Machine-learning estimates, not calculations

[estimated HSE06] SiC (P63mc), La migration by the vacancy mechanism, 4H, on C's site, paired with a vacancy of C, charge +3: activation energy for migration = 5.41 eV
[surrogate r2SCAN] La2O3 (P-3m1), interstitial P atom with charge +1, hexagonal: migration enthalpy = 1.18 eV
[ML-estimated r2SCAN] rhombohedral LiTaO3, +3 state of Au atom at an interstitial site: hopping barrier for long-range diffusion = 2.14 eV
[ML-predicted r2SCAN] GeO2, Pd in interstitial configuration carrying total charge +3, α-quartz: rate-limiting migration barrier = 0.72 eV
[ML-r2SCAN] wurtzite ZnO, interstitial Co [0]: migration barrier = 0.5 eV
[estimated r2SCAN] anatase TiO2, Mo on interstitial sites [+3]: energy barrier for diffusion (excluding formation) = 1.48 eV
[ML-estimated r2SCAN] tetragonal ZrO2, mobile interstitial W with charge 0: migration enthalpy = 1.84 eV
[ML-predicted r2SCAN] CdTe (F-43m), Ta_Cd bound to a nearest-neighbour Cd vacancy [+1], zinc-blende: migration barrier = 1.59 eV
[estimated r2SCAN meta-GGA] SiGe (F-43m), vanadium migration by the interstitial mechanism, ordered zinc-blende, charge +2: migration barrier = 1.43 eV
[ML-r2SCAN] Si2N2O (Cmc21), interstitial Au atom, q = 0, orthorhombic: migration barrier = 0.53 eV
[surrogate r2SCAN] C, Ga substituting C and migrating via a C vacancy carrying total charge -1, diamond-cubic: migration enthalpy = 8.89 eV
[ML-predicted r2SCAN] fluorite-type NiSi2, Te(Ni) diffusing via V(Ni): migration barrier = 3.43 eV
[ML-predicted r2SCAN] ZnS (F-43m), interstitially diffusing F, q = +1, zinc-blende: migration enthalpy = 1.34 eV
[ML-predicted HSE06] GaP (F-43m), S interstitial carrying total charge 0, zinc-blende: migration barrier = 1.06 eV
[estimated r2SCAN] crystalline InGaZnO4, with Ga and Zn ordered in rows, Ar on interstitial sites with charge 0: migration barrier = 1.09 eV
[estimated HSE06] Si (Fd-3m), vacancy-mediated W diffusion, diamond-cubic, on Si's site, paired with a vacancy of Si, charge -1: migration enthalpy = 2.13 eV
[surrogate HSE06] InP (F-43m), interstitial O atom, q = -2, zinc-blende: kinetic barrier to long-range diffusion = 1.87 eV
[estimated r2SCAN] GaSb (F-43m), Nb interstitial in the +1 charge state, zinc-blende: migration barrier = 1.27 eV
[ML-predicted r2SCAN] zinc-blende ZnTe, Si_Zn + V_Zn complex in the -2 charge state: activation energy for migration = 1.54 eV
[ML-predicted HSE06] ZnSe (F-43m), mobile interstitial Mo in the +2 charge state, zinc-blende: migration energy = 1.16 eV
[ML-r2SCAN] wurtzite AlN, +3 state of Sb(i): migration barrier = 2.13 eV
[ML-estimated r2SCAN] fluorite CaF2, S_int [+2]: energy barrier for diffusion (excluding formation) = 1.43 eV
[surrogate HSE06] θ-Al2O3, -5 state of the Na_Al-V_Al pair: activation energy for migration = 2.65 eV
[ML-estimated HSE06] rutile SnO2, substitutional Y on the Sn sublattice diffusing with a Sn vacancy with charge -5: diffusion barrier = 2.74 eV
[ML-predicted r2SCAN] SiO2 (P3221), As substituting O and migrating via a O vacancy with charge -1, α-quartz: migration enthalpy = 4.64 eV
[ML-estimated r2SCAN] orthorhombic NiSi, O_Ni-V_Ni pair: activation energy for migration = 1.89 eV
[ML-predicted r2SCAN] YOF, Hf_i with charge 0, rhombohedral: migration barrier = 1.86 eV
[surrogate r2SCAN] YF3 (Pnma), interstitial La atom carrying total charge +3, orthorhombic: migration enthalpy = 1.96 eV
[ML-estimated r2SCAN] WS2 (P63/mmc), Nb migration by the interstitial mechanism, bulk 2H, charge +3: migration barrier = 1.47 eV
[ML-predicted r2SCAN] Ag, Cd_Ag with a neighbouring V_Ag, fcc: kinetic barrier to long-range diffusion = 0.68 eV
[ML-predicted r2SCAN] MoS2, Cl atom at an interstitial site in the -1 charge state, bulk 2H: hopping barrier for long-range diffusion = 0.92 eV
[estimated HSE06] zinc-blende AlAs, interstitial Ru, q = +1: migration barrier = 0.93 eV